Estimates, from a fitted model

# ML-estimated thermal conductivity [W/(m K)]; ML-estimated Debye temperature Θ_D [K]
NaBiSO = 1.20 230
BaScAlSe4 (space group P4/nbm) = 0.94 212
Yb3SbO7 = 2.40 423
Cr0.05Mo0.95Se2 = 21.7 252
MnVSe3 = 1.92 223
PtVAs0.85Sb0.15 = 2.91 267
HoZn3As3 = 2.70 293
Li2ZrSeO6 = 3.56 585
Cu0.98Mn0.02Cl = 0.73 180
SiNiS3 (space group C2/m) = 5.2 291
V2SnSe6 = 1.80 191
BaCo0.5Fe1.5As2 = 2.09 302
TmBiPt = 2.54 207
La2Mo2O9 = 2.24 341
CsSNO3F4 = 0.76 161
Tl2Se5 = 0.52 134